Machine-learning estimates for materials that may not exist

ML-r2SCAN run on NaLiC12 in Immm, neutral Li vacancy, Li-rich finished: energy of formation = 1.2 eV
ML-r2SCAN run on crystalline Ta3W gate on amorphous Al2O3 (remark: a learned potential made the glass) finished: work of separation with slabs frozen at the interface geometry = 3.2 J m-2
ML-BEEF-vdW, on RPBE's structures run on Zn2Au4Pd3(510) surface in Immm, no. 71 finished: ΔE_ads of H* (DFT, BEEF-vdW) = -0.1 eV
ML-RPBE run on Sn4Os3Se14 in Cmmm, (100) surface finished: DFT (RPBE) adsorption energy for Cl* = 0.4 eV
ML-HSE06+SOC run on ZnS1−xSex (x = 0.8125)–ZnS1−xTex (x = 0.4375) heterointerface, (110) orientation, at the in-plane lattice constant of GaAs (remark: this method failed a lab check) finished: conduction band offset ΔEc (positive if lower in ZnS0.1875Se0.8125) = 0.3 eV
ML-r2SCAN run on NbCaRbO4 in Cmcm, no. 63 (remark: without LO-TO splitting) finished: maximum zone-center phonon frequency (no LO-TO splitting) = 874 1/cm
ML-r²SCAN+rVV10 with HSE06 band edges run on CuAlS2(110) (I-42d)/Si(110) (Fd-3m) stack, lattice match 3 finished: valence band offset ΔEv (positive if lower in Si) = -1.2 eV
ML-r2SCAN run on InPt2Gd in Fm-3m, no. 225 finished: modulus of rigidity (G) = 27 GPa
ML-r²SCAN+U run on PoO2 (polonium dioxide) in Fm-3m, no. 225 finished: formation energy = -1.1 eV/atom
ML-r²SCAN with HSE06 band edges run on ordered CuBSe0.5S1.5 in C2, no. 5, Se-site F (F_Se) (remark: further charges may be stable) finished: (0/-) charge transition level above the VBM = 1.8 eV
ML-r2SCAN run on W4Sr9O21 in R-3c, no. 167, T/K = 300 finished: lattice thermal conductivity without isotope scattering = 1.5 W/m·K
an ML model of a dielectric-dependent hybrid+SOC run on SrHfxGe1−xO3 (x = 0.5)–AgTaO3 heterointerface, (001) orientation, at the in-plane lattice constant of NaTa0.75Nb0.25O3 (remark: this method failed a lab check) finished: valence band offset ΔEv (positive if lower in AgTaO3) = -1.1 eV
ML-r²SCAN with HSE06 band edges run on NbGaSr2O6 in I4/m, no. 87, Sr-site Pr (Pr_Sr), growth conditions giving the lowest defect formation energy (remark: further charges may be stable) finished: defect formation energy at mid-gap = -0.9 eV
ML-r²SCAN+rVV10, from the Fermi surface run on Al5Mg3Ba4 in I-42m, no. 121 finished: mean plasma energy ħω_p = 2.2 eV
ML-r²SCAN+rVV10 run on amorphous Hf-Zr-Nb-O (cation ratio Hf:Zr:Nb = 44:38:18) (remark: a learned potential made the glass) finished: E-modulus = 132 GPa
ML-PBEsol run on Sn9RhLiK4 in I4mm, no. 107 finished: compression modulus = 17 GPa